Machine-learning estimates, not calculations

4H-SiC (P63mc), extra Be atom between lattice sites as a nearest neighbour of substitutional P on the Si site
functional: ML-predicted HSE06
binding energy when E_F lies at the valence band's top: -1.1 eV

wurtzite AlN, nearest-neighbour configuration of Mn substituting for Al and a single Hf atom replacing Al
functional: ML-HSE06
binding energy (positive if they attract) (Hf_Al(0) + Mn_Al(-1) → Hf_Al–Mn_Al(-1)): 0.55 eV

C (Fd-3m), empty C lattice site and In substituting for C on neighbouring sites
functional: ML-predicted HSE06
complex binding energy, In_C(0) + v_C(0) → In_C–v_C(0): 9.72 eV

silicon, complex of Ge substituting for Si and one Pt atom in place of a host Si atom at nearest-neighbour separation
functional: ML-predicted HSE06
pair binding energy (Ge_Si(0) + Pt_Si(+1) → Ge_Si–Pt_Si(+1)): 0.06 eV